Machine-learning estimates, not calculations

## rock-salt LaBi (100) on top of tetragonal NbP (001)
estimated r2SCAN+rVV10 results
work of separation: 2.66 J/m²